Learned estimates of DFT results for real and hypothetical materials

At the ML model of the study of adsorption in HSE06+D4 (starting from r2SCAN's structures) level, the (110) surface of tetragonal Ni<sub>3</sub>Ru<sub>2</sub> intermetallic (space group I4/mmm) shows a H* adsorption energy ΔE<sub>ads</sub> (hybrid DFT, HSE06+D4) of -0.83 eV. At the ML-r²SCAN level, the (100) surface of monoclinic K<sub>3</sub>SrAl<sub>3</sub>Te<sub>6</sub>Se (space group P2/c) shows a COOH adsorption energy (r2SCAN) of 0.20 eV. At the ML model of the study of adsorption in HSE06+D4 (starting from r2SCAN's structures) level, the (110) surface of NaAlTe2 (space group I-42d) shows a N* adsorption energy ΔE<sub>ads</sub> (hybrid DFT, HSE06+D4) of 1.18 eV. According to ML-RPBE, the (211) surface of cubic Au<sub>7</sub>Al intermetallic (space group Fm-3m) has a DFT-RPBE adsorption energy E<sub>ads</sub> of H of 0.13 eV. According to ML-RPBE, the (20-1) surface of monoclinic Ba<sub>2</sub>Zn<sub>3</sub>Cu<sub>3</sub>Ru intermetallic (space group C2/m) has a CH<sub>3</sub> adsorption energy (RPBE) of 0.65 eV. At the ML-r²SCAN level, the (10-11) surface of U2Co3Ir (space group R-3m) shows a H<sub>2</sub>O adsorption energy (r2SCAN) of -0.75 eV. At the ML-RPBE level, the (111) surface of MoNiB (space group Cmcm) shows a DFT-RPBE adsorption energy E<sub>ads</sub> of H of -0.56 eV. According to an ML model of the study of adsorption in HSE06+D4 (starting from r2SCAN+rVV10's structures), the (121) surface of orthorhombic HfMoMn intermetallic (space group Imma) has an energy of adsorption of CO from the D4-corrected HSE06 hybrid functional of -3.09 eV. According to ML-RPBE, the (101) surface of tetragonal Co<sub>4</sub>NiGa<sub>5</sub> intermetallic (space group P4/mmm) has an OH adsorption energy (RPBE) of -0.12 eV. At the ML-r²SCAN level, the (0001) surface of trigonal Ti<sub>15</sub>Al<sub>2</sub>SeN<sub>21</sub> (space group P-3m1) shows an E<sub>ads</sub>(O) from r2SCAN of 1.62 eV. According to ML-r²SCAN, the (0001) surface of Bi2Se3 (space group R-3m) has an E<sub>ads</sub>(S) from r2SCAN of 1.19 eV. At the ML-RPBE level, the (001) surface of Hf8GaTc12P3 (space group P4mm) shows an OH adsorption energy (RPBE) of -0.63 eV. According to ML-RPBE, the (11-20) surface of rhombohedral Sc<sub>19</sub>Tc<sub>9</sub>C<sub>19</sub>Se<sub>6</sub> (space group R3m) has a DFT-RPBE adsorption energy E<sub>ads</sub> of H of -0.87 eV. At the ML-RPBE level, the (010) surface of La6NiIr2 (space group P21/c) shows a DFT-RPBE adsorption energy E<sub>ads</sub> of H of -0.68 eV. At the ML-RPBE level, the (103) surface of tetragonal RhPd<sub>2</sub> intermetallic (space group I4/mmm) shows an OH adsorption energy (RPBE) of 0.40 eV. According to an ML model of the study of adsorption in HSE06+D4 (starting from r2SCAN's structures), the (130) surface of Ra3IrO5 (space group Immm) has an energy of adsorption of CO from the D4-corrected HSE06 hybrid functional of -2.05 eV.